Machine-learning estimates, not calculations

We ran ML-predicted r2SCAN+rVV10 on a film of hexagonal HfB2(10-11) on cubic PtSn2(111) and found that its interface separation energy is 1.84 J/m^2.